junction between β-(AlxGa1−x)2O3 (x = 0.125) and β-Al0.75In0.5Ga0.75O3, strained to β-Al0.5In0.5GaO3 (010) by an ML model of a dielectric-dependent hybrid + spin-orbit coupling (remark: this method failed a lab check) => conduction band offset ΔE_c (positive if lower in the first layer) -0.14 eV
Re3TlSe4Cl2 (space group P-1), interstitial fluorine, growth conditions most conducive to defect formation by ML-r2SCAN+rVV10 with HSE06 band edges (remark: further charges may be stable) => formation energy with the Fermi level at midgap 1.10 eV
PbKB5O9 (space group P21/c) by ML-r2SCAN => isotropic average of the lattice thermal conductivity tensor at 300 K without isotopic disorder (phonon Boltzmann equation, r2SCAN meta-GGA) 1.28 W m-1 K-1
ErZr3NbC5 (space group R3m) by ML-r2SCAN => plasma frequency ω_p 2.97 eV
Ni on SiGe(001) by ML-r2SCAN with HSE06 band edges (remark: this method failed a lab check) => electron Schottky barrier 0.70 eV
CaSe (space group P3221) by ML-r2SCAN+rVV10 => isotropic average of the lattice thermal conductivity tensor at 300 K without isotopic disorder (phonon Boltzmann equation, r2SCAN meta-GGA) 4.1 W m-1 K-1
Pd4TeO11 (space group P-1) by ML-HSE06 => enthalpy of formation -0.37 eV atom⁻¹
Pb(111) on IrO2(100) (rutile structure) by ML-r2SCAN+rVV10 (remark: this method failed a lab check) => ideal work of separation 1.92 J m-2